According to ML-r2SCAN+rVV10, C8H16N6NiO4 (space group P-31c) has a 12 component of the elastic stiffness tensor in Voigt notation of 18 GPa.
According to ML-r2SCAN shifted to the HSE06 gap, Rb3BeF5 (space group I4/mcm) has a theoretical maximum power conversion efficiency of a 0.5 μm thick solar cell from direct absorption of 0.0 %.
According to ML-DFT (r2SCAN), O7 P2 Rb4 (space group P6<sub>3</sub>/mmc) has a total magnetic moment per atom of 0.000 μB per atom.
According to ML-r2SCAN+rVV10, Bi4 Ga3 Lu1 (space group P-43m) has a calculated density of 8.30 g cm⁻³.